Surrogate-model predictions

At the ML-predicted HSE06 level, the Cd_Si substitutional defect with the N_i defect as its nearest neighbour in hafnon, HfSiO4 (remark: shallow levels aren't counted) shows a thermodynamic charge transition level (0/-1) from the valence band of 2.84 eV.
At the ML-estimated HSE06 level, Be occupying one Y site and the Zn-on-Y substitution side by side in bixbyite Y2O3 (remark: shallow levels aren't counted) shows a CBM-referenced depth of ε(-1/-2) of 3.97 eV.
At the ML-predicted HSE06 level, I substituting for N immediately neighbouring a single C atom replacing N in beta-Si3N4 in P63/m (remark: shallow levels aren't counted) shows a +2/+1 level relative to the VBM of 0.84 eV.
According to surrogate HSE06, interstitial Co next to interstitial O in silicon has a binding energy (positive if they attract) (Fermi level at the conduction band's bottom) of 0.39 eV.
According to ML-HSE06, a single B atom replacing Zr immediately neighbouring Ag at a site normally held by Si in zircon, ZrSiO4 has a defect-pair binding energy for Ag_Si(-1) + B_Zr(-1) → Ag_Si–B_Zr(-2) of 1.27 eV.
According to ML-r2SCAN, Si in interstitial configuration with charge 0 in HfZrO4 (ordered ferroelectric) has a migration barrier of 1.19 eV.
At the ML-predicted HSE06 level, the nearest-neighbour configuration of In substituting for Zr and one Cl atom in place of a host O atom in monoclinic ZrO2 in P21/c shows a charge-neutral pair binding energy of 5.14 eV.
According to surrogate HSE06, the nearest-neighbour configuration of substitutional P on the Ga site and substitutional Sc on the Ga site in InGaZnO4 in P2/m (an ordered alloy) (remark: shallow levels aren't counted) has a location of ε(+2/0) above the valence band edge of 2.89 eV.
At the ML-predicted HSE06 level, interstitial Cl next to interstitial Fe in bulk 2H-WS2 shows a pair binding energy (Cl_i(+1) + Fe_i(+1) → Cl_i–Fe_i(+2)) of -0.01 eV.
At the ML-estimated HSE06 level, a single Cd atom replacing La directly beside an interstitial H atom in hexagonal La2O3 (remark: shallow levels aren't counted) shows a position of the +1/0 level above the VBM of 0.66 eV.
At the ML-estimated HSE06 level, the nearest-neighbour pair of the H interstitial and the Ti_Hf substitutional defect in monoclinic HfO2 in P21/c shows a binding energy (positive if they attract) (between neutral defects) of 2.28 eV.
According to estimated HSE06, Ge_Mg + V_Mg complex with charge -2 in MgO (rock-salt) has a long-range migration barrier of 2.26 eV.
According to ML-estimated HSE06, Zr substituting Si and migrating via a Si vacancy carrying total charge -1 in SiC in P63mc (4H) has a long-range migration barrier of 4.03 eV.
According to estimated HSE06, Sb atom at an interstitial site, q = -1 in AlAs (zinc-blende) has a migration enthalpy of 1.1 eV.
According to ML-estimated HSE06, substitutional Hf on the In sublattice next to a Re_In substitution in bixbyite In2O3 (remark: shallow levels aren't counted) has a +4/+3 level, VBM-referenced of 1.56 eV.
At the ML-estimated HSE06 level, Pd_i [0] in GeO2 (rutile) shows a migration enthalpy of 0.35 eV.
At the ML-estimated r2SCAN level, migration of interstitial barium in Al2O3 in R-3c (corundum, charge +2) shows a migration barrier of 3.47 eV.
At the surrogate HSE06 level, a missing C atom paired with a Cu interstitial in diamond (C) shows a fixed-charge binding energy (q = -1) of 6.83 eV.
According to ML-predicted HSE06, Li substituting for Ga and one N atom in an interstitial position on neighbouring sites in wurtzite GaN in P63mc (remark: shallow levels aren't counted) has a ε(+2/+1) − E_V of 0.57 eV.
According to ML-estimated HSE06, Cu_i [+2] in ZnSe in F-43m (zinc-blende) has a diffusion barrier of 0.34 eV.
At the surrogate HSE06 level, Li substituting for Si as a nearest neighbour of Ba substituting for Si in α-quartz SiO2 in P3221 shows a defect-pair binding energy for Ba_Si(0) + Li_Si(0) → Ba_Si–Li_Si(0) of 4.58 eV.
According to ML-HSE06, mobile interstitial Pd in charge state +3 in TiO2 (anatase) has a hopping barrier for long-range diffusion of 1.24 eV.
According to surrogate HSE06, a nearest-neighbor pair of a missing O atom and substitutional Sr on the Be sublattice in wurtzite BeO has a charge-conserving binding energy for Sr_Be(0) + v_O(-2) → Sr_Be–v_O(-2) of 3.76 eV.
According to ML-predicted HSE06, Ga replacing a B atom next to Ti replacing a B atom in h-BN in P63/mmc has a fixed-charge binding energy (q = -2) of 0.55 eV.
According to surrogate HSE06, Y substituting for Al beside Nb on the Al site in w-AlN (remark: shallow levels aren't counted) has a thermodynamic 0/-1 level above the valence band of 5.12 eV.
According to ML-estimated HSE06, the nearest-neighbour configuration of one Be atom in place of a host Mo atom and Nb substituting for Mo in bulk 2H-MoS2 (remark: shallow levels aren't counted) has a position of the -1/-2 level above the VBM of 0.73 eV.
At the ML-HSE06 level, Ga substituting for O directly beside one Hf atom in place of a host Sn atom in tetragonal rutile SnO2 (remark: shallow levels aren't counted) shows a location of ε(+5/+3) above the valence band edge of 1.16 eV.
According to ML-estimated HSE06, Y on Ga's site next to interstitial H in zinc-blende GaAs has a binding energy (positive if they attract) (between neutral defects) of 0.3 eV.
At the estimated HSE06 level, Ru migration by the interstitial mechanism in InGaAs2 in P-4m2 (ordered zinc-blende, charge 0) shows a migration enthalpy of 0.65 eV.
At the ML-HSE06 level, the C_O-Lu_Si complex in sinoite (Si2N2O) shows a binding energy (positive if they attract) (Fermi level at mid-gap) of -0.51 eV.
According to estimated HSE06, the Be_Sr-Re_Ti pair in tetragonal SrTiO3 (remark: shallow levels aren't counted) has a transition level above valence band (+2/+1) of 2.6 eV.
At the ML-predicted HSE06 level, the C interstitial, q = -2 in GaP (zinc-blende) shows a migration energy of 1.21 eV.